Estimates, from a fitted model

For each compound: ML-estimated thermal conductivity k [W/m·K]; ML-estimated melting point [K]; ML-estimated average volume per atom [Å³]
K7Hg2Cl11 is 0.69 730 29
Sn3Te4Br is 0.58 760 32
Ca0.9Mg0.1CO3 is 2.43 1300 11.6
PbBr4 is 0.55 390 36
Cd2P3Pt2F27 is 1.07 510 13.6
Zn0.7Ba0.3Se is 1.15 1400 26
K3InAs2 (C2/c) is 1.29 990 33
CsF3Mg is 2.28 1100 16.6